# Neural-network predictions for materials that may not exist

With ML-r2SCAN and r2SCAN+rVV10, we obtain for Tl4SiS4 (Cc) a static dielectric constant of 24.6.

With ML-r²SCAN, we obtain for the (103) face of CaIrGe2 (Immm) a surface energy of 1.03 J/m2.

Calculations on SiSbAu2 (Cmc21) with ML-r2SCAN+U yield an estimated band gap of 0.00 eV.

With ML-r2SCAN+rVV10 with HSE06 band edges, we obtain for cubic BaZrO3(100) covered by cubic KMgF3(100) a valence offset (film less substrate) of -3.31 eV.

With ML-HSE06, we obtain for Ra4Te3S (P2/c) an estimated band gap of 2.60 eV.

With ML-r2SCAN+rVV10, we obtain for RaYAgTe3 (Cmcm) a mean lattice thermal conductivity with one isotope of each element at 300 K by the Boltzmann equation in r2SCAN of 1.33 W/(m K).

Calculations on the junction between In0.4375Al0.5625As0.4375P0.5625 and Cd0.5625Mg0.4375S0.6875Te0.3125 on AlP(001) with ML-HSE06 + spin-orbit coupling (remark: this method failed a lab check) yield an electron barrier from the first layer into the second of -0.31 eV.

Calculations on Rh in dilute solid solution in Ru (P63/mmc) with ML-r²SCAN yield a heat of solution from its element of 0.04 eV.

With ML-HSE06 on a learned potential's paths, we obtain for Pb migration by the interstitial mechanism in PbLa2B10O19 (C2) (charge: 2, path: the easiest) a migration barrier of 0.73 eV.

Calculations on the (100) face of SbSF (P212121) with ML-r2SCAN+rVV10 yield an ionization potential of 5.95 eV.

Calculations on the (10-10) face of Ta4PdGa3 (P63/mmc) with an ML model of the study of adsorption in HSE06 (starting from r2SCAN's structures) yield an adsorption energy of O by HSE06 of -2.49 eV.

With ML-r²SCAN, we obtain for the (100) face of La4Pd2Bi (Cmcm) a work function of 2.85 eV.

With ML-r2SCAN+D3, we obtain for S0.51Ge0.41Si0.08 glass (remark: a learned potential made the glass) an estimated gap without tail states of 1.77 eV.

With ML-r2SCAN+rVV10, we obtain for amorphous Zn59Sb41 oxide (remark: a learned potential made the glass) a density of 5.92 g/cm³.

Calculations on Li3Pd3PtRh (P4/mmm) with ML-r²SCAN yield an estimated band gap of 0.00 eV.

With ML-r²SCAN, we obtain for Si0.78Y0.15Al0.07O1.89 glass (remark: a learned potential made the glass) a static dielectric constant of 5.64.